Learned estimates of DFT results for real and hypothetical materials (not first-principles results).

LiNO3 (R3c) | ML-DFT (r2SCAN) | maximum d33 over all directions 14.5 pC/N
Ba2Y2S5 (Pmc2_1) | ML-r2SCAN+rVV10 and r2SCAN | maximum d33 over all directions 4.1 pC/N
GeV4S8 (F-43m) | ML-r2SCAN+U and PBEsol+U | maximum d33 over all directions 1.8 pC/N
CdMg3(CO3)4 (R32) | ML-DFT (r2SCAN) | maximum d33 over all directions 2.5 pC/N
BaSr10CdAs2P6 (P21) | ML-r2SCAN+rVV10 and r2SCAN | maximum d33 over all directions 5.7 pC/N
Ga4P3As (P-43m) | ML-r2SCAN+rVV10 and r2SCAN | maximum d33 over all directions 1.5 pC/N
InGa3Sb3As (P-43m) | ML-r2SCAN+rVV10 and r2SCAN | maximum d33 over all directions 2.6 pC/N
Ce2SnC3 (Cmc2_1) | ML-DFT (r2SCAN) | maximum d33 over all directions 10.4 pC/N
InFe3O6 (Cm) | ML-DFT (r2SCAN) | maximum d33 over all directions 14.0 pC/N
WSeS (R3m) | ML-r2SCAN+rVV10 and r2SCAN | maximum d33 over all directions 3.0 pC/N
Y12CoO20 (I23) | ML-r2SCAN+U and HSE06 | maximum d33 over all directions 5.4 pC/N
HgCd7S8 (F-43m) | ML-r2SCAN+rVV10 and r2SCAN | maximum d33 over all directions 10.0 pC/N
La6Tb2S3O9 (Cmc2_1) | ML-DFT (r2SCAN) | maximum d33 over all directions 5.1 pC/N
CaNa2TiS4 (I-42m) | ML-DFT (r2SCAN) | maximum d33 over all directions 28.6 pC/N
Ca3Cr2HfO9 (C2) | ML-r2SCAN+U and HSE06 | maximum d33 over all directions 4.2 pC/N
CoAlO3 (Pna2_1) | ML-r2SCAN+U and HSE06 | maximum d33 over all directions 1.5 pC/N
Cs2KMgInSn3 (P2_12_12_1) | ML-DFT (r2SCAN) | maximum d33 over all directions 3.5 pC/N
AgHgInTe3 (Cm) | ML-r2SCAN+rVV10 and r2SCAN | maximum d33 over all directions 3.9 pC/N
K5SbOsS3O5 (P1) | ML-DFT (r2SCAN) | maximum d33 over all directions 9.8 pC/N
K3Na2Yb5H40N20 (P-42c) | ML-DFT (r2SCAN) | maximum d33 over all directions 1.4 pC/N
LiAsWO6 (P-42_1m) | ML-DFT (r2SCAN) | maximum d33 over all directions 4.8 pC/N
GaTeF (Pm) | ML-DFT (r2SCAN) | maximum d33 over all directions 15.7 pC/N
HoAl3(BO3)4 (R32) | ML-DFT (r2SCAN) | maximum d33 over all directions 5.7 pC/N
PdMnS (P213) | ML-DFT (r2SCAN) | maximum d33 over all directions 5.2 pC/N
SrNbSbO6 (P312) | ML-DFT (r2SCAN) | maximum d33 over all directions 2.0 pC/N
GaTe3 (P1) | ML-r2SCAN+rVV10 and r2SCAN | maximum d33 over all directions 42.1 pC/N
PdGeS (Pca2_1) | ML-DFT (r2SCAN) | maximum d33 over all directions 2.6 pC/N
Rb12Ta3SbCl8F24 (P2_1) | ML-DFT (r2SCAN) | maximum d33 over all directions 5.8 pC/N
KDySiSe4 (P2_1) | ML-r2SCAN+rVV10 and r2SCAN | maximum d33 over all directions 5.3 pC/N
CrTiVSe4 (Cm) | ML-r2SCAN+U and PBEsol+U | maximum d33 over all directions 2.9 pC/N
AgScP2O7 (C2) | ML-r2SCAN and HSE06 | maximum d33 over all directions 4.4 pC/N